Rough figures, taken from calculations and perturbed at random

approximate HSE06 run on β-Ga2O3 in C2/m, one Be atom in place of a host Ga atom as a nearest neighbour of S on the O sublattice finished: +1/-1 level, VBM-referenced = 2.61 eV
approximate HSE06 run on diamond cubic Si, missing silicon atom (remark: the host may rearrange around v_Si(-2)) finished: (-1/-2) level measured from the valence band maximum = 1.01 eV
approximate HSE06 run on monoclinic ZrO2, Sr_Zr-Sr_Zr complex (remark: the host may rearrange around Sr_Zr–Sr_Zr(0); the host may rearrange around Sr_Zr–Sr_Zr(-2)) finished: energy of the 0/-2 transition above the valence band top = 1.62 eV
approximate HSE06 run on bulk 2H-MoS2, nearest-neighbour pair of a vacancy on the S sublattice and the Re_Mo substitutional defect finished: E(0/-1) − E_VBM = 1.13 eV
approximate HSE06 run on baddeleyite-type HfO2, one La atom in place of a host Hf atom adjacent to substitutional F on the O site finished: +1/0 ionization level above the VBM = 0.66 eV
approximate HSE06 run on corundum (Al2O3), single C atom replacing Al with C substituting for O as its nearest neighbour (remark: a level of C_Al–C_O may be missing) finished: position of the 0/-1 level above the VBM = 3.49 eV
approximate HSE06 run on beta-Si3N4 in P63/m, substitutional Si on the N site with a single P atom replacing Si as its nearest neighbour (remark: P_Si–Si_N(-1) can rearrange into a lower defect; P_Si–Si_N(-2) can rearrange into a lower defect; P_Si–Si_N can rearrange into a lower defect) finished: transition level above valence band (-1/-2) = 4.89 eV
approximate HSE06 run on hexagonal La2O3, Zr_La-H_i pair finished: transition level for +2/0 relative to the VBM = 3.78 eV
approximate HSE06 run on zinc-blende GaAs in F-43m, complex of selenium substituting for arsenic and the gallium vacancy finished: transition level above valence band (-1/-2) = 0.33 eV
approximate HSE06 run on 4H-SiC, nearest-neighbor pair of substitutional S on the C sublattice and S substituting for C finished: +2/+1 ionization level above the VBM = 2.9 eV
approximate HSE06 run on α-quartz SiO2, nearest-neighbor pair of a K atom at an interstitial site and an Al atom occupying a Si site (remark: the host may rearrange around Al_Si–K_i(-2); some electrons of Al_Si–K_i(-2) may be the host's own) finished: thermodynamic charge transition level (0/-2) from the valence band = 7.42 eV
approximate HSE06 run on diamond (C), nearest-neighbour pair of a single N atom replacing C and Ge at a site normally held by C finished: ε(+1/0) above the valence band maximum = 3.59 eV
approximate HSE06 run on B4 ZnO, Ag substituting for Zn with Sn substituting for Zn as its nearest neighbour (remark: at or just beyond a band edge in HSE06) finished: +1/0 level, VBM-referenced = 3.08 eV
approximate HSE06 run on bulk hexagonal BN, Mg at a B site next to a H interstitial finished: transition level above valence band (+1/0) = 0.85 eV
approximate HSE06 run on rock-salt MgO, H_i-H_i complex finished: +2/0 level relative to the VBM = 3.52 eV
approximate HSE06 run on HfZrO4 in Pc, W_Hf-V_O pair, an ordered alloy (remark: some electrons of W_Hf–v_O(-3) may be the host's own; some electrons of W_Hf–v_O(-4) may be the host's own) finished: -3/-4 level, VBM-referenced = 4.91 eV
approximate HSE06 run on bixbyite In2O3 in Ia-3, fluorine in place of one oxygen atom paired with substitutional nitrogen on the oxygen sublattice finished: energy of the +3/+2 transition above the valence band top = 1.18 eV
approximate HSE06 run on romarchite (SnO), complex of one F atom in place of a host O atom and an empty O lattice site at nearest-neighbour separation finished: location of ε(+3/+1) above the valence band edge = 0.44 eV
approximate HSE06 run on zinc-blende SiGe in F-43m, nearest-neighbour pair of the Ge monovacancy and a vacant Ge site, an ordered alloy (remark: v_Ge–v_Ge(0) can rearrange into a lower defect; v_Ge–v_Ge(-1) can rearrange into a lower defect) finished: transition level above valence band (0/-1) = 0.11 eV
approximate HSE06 run on wurtzite GaN, P substituting for N paired with Be at a site normally held by Ga at nearest-neighbour distance (remark: Be_Ga–P_N can rearrange into a lower defect) finished: transition level above valence band (+1/0) = 1.09 eV
approximate HSE06 run on 3C-GaP, substitutional N on the P sublattice paired with O substituting for P finished: (0/-1) level measured from the valence band maximum = 1.45 eV
approximate HSE06 run on fluorite CaF2, vacancy of Ca next to a vacancy of F finished: -1/-2 level, VBM-referenced = 9.11 eV
approximate HSE06 run on crystalline InGaZnO4, with Ga and Zn ordered in rows, nearest-neighbour pair of N at a site normally held by O and Al occupying one Ga site (remark: Al_Ga–N_O(+4) has rearranged away from the named sites; Al_Ga–N_O(+4) may not be converged) finished: +4/+2 level, VBM-referenced = 0.79 eV